Estimated by a model fitted to DFT

estimated r2SCAN+rVV10 gives CoSi2(110)/Al(100) a work per unit area to separate the interface into two free surfaces of 2.74 J/m2. estimated r2SCAN+rVV10 gives La(111) bonded to B-ended MoB2(0001) (rhombohedral MoB2 type) (remark: this method has passed no lab check, and failed one on pairs that react) a reversible work per unit area to separate the interface into two free surfaces of 3.9 J/m2. estimated r2SCAN+rVV10 gives Li(100)/Na2Se(111) (remark: this method failed a lab check: work of separation) a work per unit area to separate the interface into two free surfaces of 0.44 J/m2. estimated r2SCAN+rVV10 gives Pbcn V2C(110) on I4/mmm In(001) a work per unit area to separate the interface into two free surfaces of 3.28 J/m2. estimated r2SCAN+rVV10 gives VB2(10-12)/Ag2F(10-10) a work per unit area to separate the interface into two free surfaces of 3.28 J/m2. estimated r2SCAN+rVV10 gives Pm-3m LaPb3(111) on R-3m MoB2(01-12) a work per unit area to separate the interface into two free surfaces of 2.23 J/m2. estimated r2SCAN+rVV10 predicts that P63/mmc Ti2AlN(0001) on P63/mmc Sr(10-11) has a work per unit area to separate the interface into two free surfaces of 1.98 J/m2. estimated r2SCAN+rVV10 gives P6/mmm ThIr5(0001) on Pm-3m PrMg(100) a work per unit area to separate the interface into two free surfaces of 4.72 J/m2. estimated r2SCAN+rVV10 gives Zr(0001) bonded to Sr-ended SrSnO3(010) (orthorhombic perovskite type) (remark: this method failed a lab check: a work of adhesion's change between two substrates) a reversible work per unit area to separate the interface into two free surfaces of 1.89 J/m2. estimated r2SCAN+rVV10 gives LaB6(111)/CuInO2(01-12) (remark: this method failed a lab check: work of separation) a work per unit area to separate the interface into two free surfaces of 1.18 J/m2. estimated r2SCAN+rVV10 predicts that Y3TaO7(100)/Cu2SnS3(010) has a work per unit area to separate the interface into two free surfaces of 1.01 J/m2. estimated r2SCAN+rVV10 predicts that BaMoO3(100)/TiB(210) has a work per unit area to separate the interface into two free surfaces of 3.31 J/m2.